{"compound": "Au2Sn2O5", "space_group": "Cm", "method": "ML-r2SCAN", "(k_t²)_max [%]": 0.68}
{"compound": "Cu2ZnTi9Sr3TeO18", "space_group": "Pm", "method": "ML-r2SCAN+U", "mh* along c [m_0]": 6.8}